Estimated by a model fitted to DFT

Crystal & Functional & Interfacial work of separation [J m-2] \\
\hline
R3̄m Bi₃Se₄(0001)/F4̄3m NiMnSb(111) & ML-predicted r2SCAN+rVV10 & 1.98 \\